# Properties predicted by machine learning for real and hypothetical materials (not simulated directly)

With ML-r2SCAN+rVV10 with HSE06 band edges, we obtain for a Ru(101̄0) [P6₃/mmc]/LiH(100) [Fm3̄m] Schottky contact (remark: this method failed a lab check) an n-type barrier height of 0.75 eV.
With ML-r2SCAN+U, we obtain for MnFe₆(PO₄)₈ (space group Pm) (T/K = 300) a monoisotopic lattice thermal conductivity of 2.40 W m⁻¹ K⁻¹.
Calculations on the (130) BaCuLaSe₃ surface (space group Cmcm) (from the bulk band edges) with ML-r²SCAN yield an ionisation energy of 4.14 eV.
With ML-r2SCAN+U, we obtain for a neutral Ce vacancy (VCe) in Rb₃Ce(PO₄)₂ (space group P3̄m1) (in the cerium-rich limit) a defect formation energy of 8.50 eV.
With ML-r²SCAN, we obtain for the (112̄0) Zr₅Pt₂O₂As₆ surface (space group R3̄m) a surface energy γ of 1.00 J m-2.
With ML-r2SCAN+rVV10, we obtain for Ba₆NP₃ (space group P2₁/m) a mh* of 1.38 m0.
Calculations on a-Ta₁₀.₄Ge₉.₅Hf₇Ti₄.₇O₆₈.₄ with ML-r2SCAN+rVV10 (remark: a learned potential made the glass) yield a formation energy E_f of -2.82 eV atom⁻¹.
With ML-r²SCAN, we obtain for the (101̄1) AlZn₁₅Fe₃Po₆ surface (space group P6̄m2) a ΔE_F* (r2SCAN) of -1.28 eV.